Neural-network predictions for materials that may not exist

Formula  Symmetry  System  Functional  Result
tetragonal FeMnS₂  #115  -  ML-r2SCAN+rVV10  bulk modulus −V(∂P/∂V) 23 GPa
triclinic C₃F₆NaO₇P  #2  -  ML-r2SCAN+rVV10  elastic constant C66 7.9 GPa
monoclinic Al₃V₇  #12  -  ML-DFT-r2SCAN  logarithmic derivative of the magnetic moment with respect to volume 4.84
orthorhombic SnMgN₂  -  -  ML-DFT-r2SCAN  ε_ion 3.97
orthorhombic Rh₂Au₂La₃Ge₄  #71  -  ML-DFT-r2SCAN  intensity reflection coefficient at 550 nm 43.1 %
hexagonal Sr₂Li₂AsP  #187  -  ML-r2SCAN+rVV10  highest lattice vibrational frequency 440 cm⁻¹
orthorhombic MoNa₅O₄N  #63  absolute temperature 300 K  ML-DFT-r2SCAN  isochoric heat capacity Cv 2.47 MJ/(m³ K)
orthorhombic W₃Ta₃C₅  #65  -  ML-DFT-r2SCAN  V/N 11.3 Å³/atom
tetragonal Pd₃Sr₂H₉  #123  -  ML-DFT-r2SCAN  intensity reflection coefficient at 650 nm 46.4 %
hexagonal Cr₃Ta₂Si  #194  -  ML-DFT-r2SCAN  absorptive part of the interband relative permittivity at 5 eV 12.1
monoclinic SnTe₂O₆  #15  -  ML-r2SCAN shifted to the HSE06 gap  energy at which direct absorption first reaches 10 per micrometre 4.86 eV
tetragonal SnCu₄Sc₂S₃  #123  -  ML-r2SCAN+rVV10  absorptive part of the interband relative permittivity at 5 eV 7.06